- F<sub>3</sub>KMn (space group Pm-3m, No. 221): ML-r2SCAN+U electron density of states mass 0.53 m_e
- CoTi3Pt2(PO4)6 (space group P1): ML-r2SCAN+U electron density of states mass 13.4 m_e
- HfNa<sub>2</sub>P<sub>2</sub>S<sub>6</sub> (space group C2/m, No. 12): ML-r2SCAN+rVV10 electron density of states mass 2.52 m_e
- SrMnCl4 (space group C2/m): ML-r2SCAN+rVV10 electron density of states mass 1.87 m_e
- Li2SrSnO4 (space group I-42m): ML-r2SCAN+U electron density of states mass 0.46 m_e
- Ca<sub>7</sub>Mg<sub>2</sub>Sb<sub>2</sub>Te<sub>6</sub> (space group P-3m1, No. 164): ML-r2SCAN+rVV10 electron density of states mass 0.85 m_e
- C<sub>9</sub>Na<sub>8</sub>O<sub>4</sub> (space group P-1, No. 2): ML-r2SCAN+rVV10 electron density of states mass 1.95 m_e
- Cu2Pd3O8 (space group P-1): ML-r²SCAN electron density of states mass 4.1 m_e
- O<sub>6</sub>RhV<sub>2</sub> (space group C2/c, No. 15): ML-r2SCAN+U electron density of states mass 3.1 m_e
- I<sub>11</sub>Mn<sub>2</sub>Rb<sub>7</sub> (space group Pc, No. 7): ML-r2SCAN+U+rVV10 electron density of states mass 0.46 m_e
- NaPu6Cl19 (space group P2/m, no. 10): ML-r2SCAN+rVV10 electron density of states mass 13.1 m_e
- KZn(BH4)3 (space group R3): ML-r²SCAN electron density of states mass 2.21 m_e